formula  theory  remark  result
junction between CdS and ZnCdTe (Zn fraction 0.5625), (001) orientation, at the in-plane lattice constant of GaSb  ML-HSE06 + spin-orbit coupling  this method failed a lab check  valence-band offset (CdS minus Zn0.5625Cd0.4375Te) -1.2 eV
junction between GaAsSb (Sb fraction 0.9375) and InAsP (P fraction 0.75), (110) orientation, at the in-plane lattice constant of GaAs0.5P0.5  ML-HSE06 + spin-orbit coupling  this method failed a lab check  valence-band offset (GaAs0.0625Sb0.9375 minus InAs0.25P0.75) 1.2 eV
In0.8125Al0.1875As/AlAs0.9375P0.0625 on InP(001)  ML-HSE06 + spin-orbit coupling  this method failed a lab check  valence-band offset (In0.8125Al0.1875As minus AlAs0.9375P0.0625) 0.4 eV
ZnSe0.4375Te0.5625/Hg0.375Cd0.625Se0.5625Te0.4375 on CdTe(110)  ML-HSE06 + spin-orbit coupling  this method failed a lab check  valence-band offset (ZnSe0.4375Te0.5625 minus Hg0.375Cd0.625Se0.5625Te0.4375) 0.1 eV
junction between InGaAs (In fraction 0.875) and Al0.75Ga0.25As0.5Sb0.5, (001) orientation, at the in-plane lattice constant of InP  ML-HSE06 + spin-orbit coupling  this method failed a lab check  valence-band offset (In0.875Ga0.125As minus Al0.75Ga0.25As0.5Sb0.5) 0.0 eV
junction between Zn0.0625Cd0.9375S0.0625Te0.9375 and HgCdTe (Hg fraction 0.5625), (110) orientation, at the in-plane lattice constant of CdTe  ML-HSE06 + spin-orbit coupling  this method failed a lab check  valence-band offset (Zn0.0625Cd0.9375S0.0625Te0.9375 minus Hg0.5625Cd0.4375Te) -0.3 eV
junction between SiGe (Ge fraction 0.28125) and SiGe (Ge fraction 0.3125), (001) orientation, at the in-plane lattice constant of Si0.25Ge0.75  ML-HSE06 + spin-orbit coupling  this method failed a lab check  valence-band offset (Si0.71875Ge0.28125 minus Si0.6875Ge0.3125) 0.0 eV
junction between In0.125Ga0.875As0.5625P0.4375 and GaAsP (P fraction 0.1875), (001) orientation, at the in-plane lattice constant of GaAs  ML-HSE06 + spin-orbit coupling  this method failed a lab check  valence-band offset (In0.125Ga0.875As0.5625P0.4375 minus GaAs0.8125P0.1875) -0.1 eV
Zn0.375Cd0.625Se/In0.4375Al0.5625As on GaAs(001)  ML-HSE06 + spin-orbit coupling  this method failed a lab check  valence-band offset (Zn0.375Cd0.625Se minus In0.4375Al0.5625As) -0.6 eV
junction between AlAsP (P fraction 0.0625) and In0.0625Al0.5Ga0.4375As, (001) orientation, at the in-plane lattice constant of GaAs  ML-HSE06 + spin-orbit coupling  this method failed a lab check  valence-band offset (AlAs0.9375P0.0625 minus In0.0625Al0.5Ga0.4375As) -0.4 eV
junction between GaAsSb (Sb fraction 0.5) and In0.1875Al0.8125P0.25Sb0.75, (110) orientation, at the in-plane lattice constant of InP  ML-HSE06 + spin-orbit coupling  this method failed a lab check  valence-band offset (GaAs0.5Sb0.5 minus In0.1875Al0.8125P0.25Sb0.75) 0.1 eV
junction between In0.0625Al0.8125Ga0.125As0.9375Sb0.0625 and GaAs, (110) orientation, at the in-plane lattice constant of GaAs  ML-HSE06 + spin-orbit coupling  this method failed a lab check  valence-band offset (In0.0625Al0.8125Ga0.125As0.9375Sb0.0625 minus GaAs) -0.3 eV
In0.5Ga0.5As/In0.375Al0.5Ga0.125P on InP(001)  ML-HSE06 + spin-orbit coupling  this method failed a lab check  valence-band offset (In0.5Ga0.5As minus In0.375Al0.5Ga0.125P) 0.5 eV
junction between Hg0.125Mg0.875S0.75Te0.25 and InAlP (In fraction 0.875), (001) orientation, at the in-plane lattice constant of InP  ML-HSE06 + spin-orbit coupling  this method failed a lab check  valence-band offset (Hg0.125Mg0.875S0.75Te0.25 minus In0.875Al0.125P) -0.6 eV
junction between Zn0.8125Mg0.1875Se0.5625Te0.4375 and AlGaAs (Al fraction 0.25), (001) orientation, at the in-plane lattice constant of GaAs  ML-HSE06 + spin-orbit coupling  this method failed a lab check  valence-band offset (Zn0.8125Mg0.1875Se0.5625Te0.4375 minus Al0.25Ga0.75As) -0.2 eV
Zn0.125Cd0.875Se/Cd0.625Mg0.375Se on InP(110)  ML-HSE06 + spin-orbit coupling  this method failed a lab check  valence-band offset (Zn0.125Cd0.875Se minus Cd0.625Mg0.375Se) 0.3 eV